Estimates, from a fitted model

Columns: ML-estimated E_g [eV]; ML-estimated Debye temperature [K]; ML-estimated static dielectric constant ε_s; ML-estimated highest zone-center phonon frequency [cm⁻¹]; ML-estimated melting point [kelvin]
CsSmHgTe3: 1.69, 128, 14.1, 170, 1183
Co2HgI4: 2.15, 111, 7.8, 233, 673
Ba4InAg0.75Na0.25Se6: 2.32, 195, 12.6, 223, 1450
In1.8Cu0.2Se2.65: 1.27, 186, 13.0, 238, 1185
Pb0.69Ge0.31Se: 0.36, 174, 158, 98.0, 1065
Na2Cd2TeO6: 3.11, 349, 11.2, 679, 1336
S0.96Te0.04: 2.45, 181, 6.8, 500, 394
BaK2O12V4: 2.76, 307, 9.5, 992, 1106